Machine-learning estimates, not calculations

- 4H-SiC, one Lu atom in place of a host Si atom and In substituting for C on neighbouring sites: ML-predicted HSE06 (remark: shallow levels aren't counted) (+3/+2) level measured from the valence band maximum 0.22 eV
- monoclinic HfO2 (P21/c), P on Hf's site next to P on O's site: estimated HSE06 E_B (neutral) 4.12 eV
- α-Al2O3, Ca at a site normally held by Al as a nearest neighbour of F at an interstitial site: ML-predicted HSE06 binding energy (Fermi level at the valence band's top) 0.53 eV
- β-Ga2O3, Cl on O's site next to Na on Ga's site: surrogate HSE06 (remark: shallow levels aren't counted) transition level above valence band (+1/0) 0.95 eV
- ZrO2, interstitial Fe atoms in charge state 0, tetragonal: ML-r2SCAN energy barrier for diffusion (excluding formation) 1.39 eV